# Approximate values from a learned model

crystal	symmetry	case	method	remark	result
ZnHg₃Te₄ (101) surface	I4̄2m	-	ML-DFT-r2SCAN	-	IP 5.25 eV
double perovskite NbLuBa₂O₆	-	neutral oxygen vacancy, O-rich limit	ML-DFT-r2SCAN	-	formation energy 6.78 eV
Sn₄Ga₃Ni₃	Im3̄m	-	ML-DFT-r2SCAN	-	formation enthalpy -0.02 eV per atom
CrHf/a-ZrO₂	-	-	ML-DFT-r2SCAN	a learned potential made the glass; this method failed a lab check	EWF 3.72 eV
Al₃Ti₅Hf (061) surface	Cmmm	-	ML-DFT-r2SCAN	-	surface energy σ 2.00 J m-2
PtGa/a-SiO₂	-	-	ML-DFT-r2SCAN	a learned potential made the glass	work per unit area to separate the interface without relaxation 0.16 J m-2
SrAs(101̄0) grown on BaO(100)	-	-	ML-r²SCAN+rVV10	this method failed a lab check	work of separation 0.78 J m-2
Si/Si on GaAs(001)	-	-	ML-HSE06 with spin–orbit coupling	this method failed a lab check	valence band offset Ev(first layer) − Ev(second layer) 0.00 eV
In₃V/a-HfO₂	-	-	ML-DFT-r2SCAN	a learned potential made the glass; this method failed a lab check	EWF 3.95 eV
NaCoIO6	P312	(0001) surface	ML-DFT-r2SCAN	-	IP 5.53 eV
PdOsLu (112̄0) surface	P3m1	-	ML-DFT-r2SCAN	-	work function φ 3.97 eV
AgTaO₃/SrTiₓGe₁₋ₓO₃ (x = 0.25) heterostructure, coherently strained to (001)-oriented K₀.₅Ag₀.₅Ta₀.₇₅Sb₀.₂₅O₃	-	-	an ML model of a dielectric-dependent hybrid with spin–orbit coupling	this method failed a lab check	conduction band offset Ec(SrTi₀.₂₅Ge₀.₇₅O₃) − Ec(AgTaO₃) 0.25 eV
RuCs₂Br₄F₂	C2/m	-	ML-DFT-HSE06	-	estimated band gap 2.03 eV
ErAu₂ on a diamond(110) substrate	-	-	ML-DFT-r2SCAN	-	γ_int 4.29 J m-2
NdOCl(001) on top of Ba₂NF(0001)	-	-	ML-r²SCAN+rVV10 with HSE06 band edges	4f levels left out	valence band offset Ev(NdOCl) − Ev(Ba₂NF) -4.20 eV
TiMnCa₂O₆	I4/m	-	ML-r²SCAN+U and HSE06	-	electronic part of the relative permittivity (εel) 5.64
MoO₃(100) on top of ScN(100)	-	-	ML-r²SCAN+rVV10 with HSE06 band edges	-	valence band offset Ev(MoO₃) − Ev(ScN) -2.49 eV
InₓGa₁₋ₓP (x = 0.8125)/In₀.₆₂₅Ga₀.₃₇₅As₀.₆₂₅Sb₀.₃₇₅ heterostructure, coherently strained to (001)-oriented GaSb	-	-	ML-HSE06 with spin–orbit coupling	this method failed a lab check	valence band offset Ev(In₀.₈₁₂₅Ga₀.₁₈₇₅P) − Ev(In₀.₆₂₅Ga₀.₃₇₅As₀.₆₂₅Sb₀.₃₇₅) -0.46 eV
Ti₄BaN₆	C2/m	-	ML-DFT-r2SCAN	-	bulk modulus 159 GPa
interface between Ru(0001) and MoSi₂(110) (molybdenum disilicide structure)	-	-	ML-r²SCAN+rVV10	this method failed a lab check	work of separation 5.06 J m-2
NaBiTe2	Fd-3m	(100) surface	ML-DFT-r2SCAN	-	IP 5.07 eV
Sr₃CoC₃N₃	Cm	-	ML-DFT-r2SCAN	-	electronic part of the relative permittivity (εel) 5.83
Cr₃Ge on a CdSe(0001) substrate	-	-	ML-r²SCAN with HSE06 band edges	this method failed a lab check	Schottky barrier to the conduction band -0.32 eV
Sc₂Pt on an AlGaN₂(0001̄) substrate	-	-	ML-r²SCAN with HSE06 band edges	this method failed a lab check	Schottky barrier to the conduction band 1.59 eV
ZnTe(110) grown on SrGa₄(112)	-	-	ML-r²SCAN+rVV10	this method failed a lab check	work of separation 0.81 J m-2
ZnLi₂SiS₄ (021) surface	Pmn2₁	from the bulk band edges	ML-DFT-r2SCAN	-	IP 6.24 eV
In₀.₃₁₂₅Al₀.₂₅Ga₀.₄₃₇₅As₀.₂₅P₀.₇₅/InₓAl₁₋ₓP (x = 0.9375) heterostructure, coherently strained to (110)-oriented In₀.₂₅Ga₀.₇₅As	-	-	ML-HSE06 with spin–orbit coupling	this method failed a lab check	conduction band offset Ec(In₀.₉₃₇₅Al₀.₀₆₂₅P) − Ec(In₀.₃₁₂₅Al₀.₂₅Ga₀.₄₃₇₅As₀.₂₅P₀.₇₅) -0.22 eV
Os₅Nd₁₂C₁₅	P6̄2m	-	ML-DFT-r2SCAN	-	formation enthalpy -0.35 eV per atom
Al₄Zn₃Mn	P4/mmm	-	ML-DFT-r2SCAN	-	shear modulus 47.9 GPa
Sn₃Pt₂NiSc₃	P6̄2m	-	ML-DFT-HSE06	-	estimated band gap 0.00 eV
InZnMg₂LiO₅	Cm	-	ML-DFT-r2SCAN	without LO-TO splitting	highest phonon wavenumber at q = 0 (without LO–TO splitting) 623 cm^-1
BaPd(010)/PrSF(001) interface	-	-	ML-r²SCAN+rVV10 with HSE06 band edges	this method failed a lab check; 4f levels left out	Schottky barrier to the conduction band -0.37 eV